Estimates for ideal, clean interfaces

estimated r2SCAN+rVV10 gives the cubic GaAs(100)/tetragonal BaCu2O2(001) interface a work of separation of 1.67 J m⁻².

estimated r2SCAN+rVV10 predicts that the cubic AlSb(111)B/trigonal SrMg2As2(0001) interface has a work of separation of 1.08 J m⁻².

estimated r2SCAN+rVV10 predicts that P4/mbm Ta3B2(110) on Fm-3m Mg2Si(110) (remark: this method failed a lab check: work of separation) has a work of separation of 3.08 J m⁻².

estimated r2SCAN+rVV10 predicts that the cubic LaPt2(111)/orthorhombic LaRhO3(110) interface (remark: this method failed a lab check: work of separation) has a work of separation of 3.94 J m⁻².

estimated r2SCAN+rVV10 gives I-4 Ni3P(110) on Fm-3m BaO(100) (remark: this method failed a lab check: work of separation) a work of separation of 1.05 J m⁻².

estimated r2SCAN+rVV10 predicts that the hexagonal Mg(0001)/trigonal Ta2C(0001) interface has a work of separation of 3.37 J m⁻².

estimated r2SCAN+rVV10 predicts that the cubic Cu(100)/tetragonal Cr5B3(101) interface has a work of separation of 4.16 J m⁻².

estimated r2SCAN+rVV10 predicts that the orthorhombic ZrGe2(001)/cubic LuS(100) interface has a work of separation of 1.78 J m⁻².

estimated r2SCAN+rVV10 predicts that the TiSi2(010) (Fddd)/rhombohedral NiS(02-21) interface has a work of separation of 2.39 J m⁻².

estimated r2SCAN+rVV10 predicts that the cubic LaPd3(100)/hexagonal SrAs(10-10) interface (remark: this method failed a lab check: work of separation) has a work of separation of 2.17 J m⁻².

estimated r2SCAN+rVV10 predicts that Fm-3m Ca(110) on P4/nmm TmOI(001) (remark: this method failed a lab check: work of separation) has a work of separation of 0.86 J m⁻².

estimated r2SCAN+rVV10 predicts that P63/mmc Ti3AlC2(0001) on P6/mmm NbB2(10-11) has a work of separation of 4.4 J m⁻².

estimated r2SCAN+rVV10 predicts that the cubic Th(111)/trigonal Ta2C(0001) interface has a work of separation of 3.5 J m⁻².

estimated r2SCAN+rVV10 predicts that the orthorhombic YGe3(010)/cubic LaPt2(111) interface has a work of separation of 2.82 J m⁻².

estimated r2SCAN+rVV10 gives the cubic Pt(110)/orthorhombic CdP2(100) interface (remark: this method failed a lab check: work of separation) a work of separation of 2.76 J m⁻².

estimated r2SCAN+rVV10 predicts that P42/mnm MoO2(101) on F-43m CuBr(110) (remark: this method failed a lab check: work of separation) has a work of separation of 0.52 J m⁻².